Estimates, from a fitted model

Columns: ML-estimated band gap [eV]; ML-estimated thermal conductivity [W/(m K)]
Rb4Sc2HgS6 = 2.62, 0.77
GeMgS4Tl2 = 2.40, 0.68
Sr0.6Ba0.4Tb2PdO5 = 2.46, 1.90
RbPbAsS5 = 2.00, 0.80
Ag3SCl = 1.23, 0.360
DyAgCdAs2 = 0.60, 1.48
TaTe4Br4O = 1.06, 0.68
HfS0.42Se1.58 = 1.34, 4.67